# Properties predicted by machine learning for known or invented materials (not calculations)

| formula | symmetry | theory | remark | result |
|---|---|---|---|---|
| amorphous (SiO2)0.43(BaO)0.33(MgO)0.24 | - | ML-r2SCAN+rVV10 | a learned potential made the glass | gravimetric density 3.9 g/cm³ |
| HfTaFe2 | P4/mmm, #123 | ML-DFT-r2SCAN | - | plasma frequency 4.3 eV |
| Hg0.5625Zn0.4375S0.5Se0.5/Hg0.5Zn0.5S on GaAs0.875P0.125(001) | - | ML-HSE06 + SOC | this method failed a lab check | band offset VBM(Hg0.5625Zn0.4375S0.5Se0.5) − VBM(Hg0.5Zn0.5S) 0.4 eV |
| β-Zr2N2S (0001) with a monoclinic Nb2Se (001) overlayer | - | ML-r2SCAN+rVV10 | this method failed a lab check | work of separation per unit area 1.1 J m-2 |